# Estimates from a network trained on simulations (not first-principles results)

compound  symmetry  functional  energy separation between the two highest valence bands [eV]
RhKTeO6  P312  ML-r2SCAN meta-GGA  0.421
AlNaRb2F6  R-3m  ML-r2SCAN meta-GGA  0.001
Hg2ThF8  I-42m  ML-r2SCAN meta-GGA  0.010
C8H18Pd2  P2_1/c  ML-r²SCAN+rVV10  0.000
ZrBaTl2Se4  C2/c  ML-r²SCAN+rVV10  0.569
NH4Sb(PO4)F·H2O  P-1  ML-r²SCAN+rVV10  0.058
Ca4As3  Pbam  ML-r²SCAN+rVV10  0.007
ScKSe2  R-3m  ML-r²SCAN+rVV10  0.000